Machine-learning estimates, not calculations

orthorhombic FeSe2 (101)/cubic HgF2 (110)
functional: ML-predicted r2SCAN+rVV10
work of separation W_sep: 1.1 J m⁻²